ML estimates for known or invented materials (not calculations).

Formula, Space group, System, Functional, E_vac − E_VBM [eV]
CsRbTe4Tl2, "I422, tetragonal", "(2 0 1) face, from the bulk band edges", ML-r²SCAN+rVV10, 4.64